1. monoclinic AgZnPdF6 [No. 15]: ML-r²SCAN bulk modulus B 52 GPa